# Machine-learning estimates for possibly hypothetical materials (not simulated directly)

When Fm-3m Ir(100) on P63/mmc MoSe2(0001) is calculated with ML-r²SCAN+rVV10 (remark: this method failed a lab check), the separation work is 1.47 J/m².

We ran ML-r²SCAN+rVV10 on a neutral tellurium-site vacancy in TbNaTe2 (terbium sodium telluride) (space group P3m1) (Te-rich conditions) and found that its formation energy is 3.95 eV.

When Er(OH)2Cl (space group P21/m) is calculated with ML-r²SCAN+rVV10, the effective mass of electrons is 0.98 mₑ.

We ran ML-r2SCAN meta-GGA on a neutral F vacancy in NaLi2SF (space group I4/mcm) (F-rich) and found that its formation energy is 7.16 eV.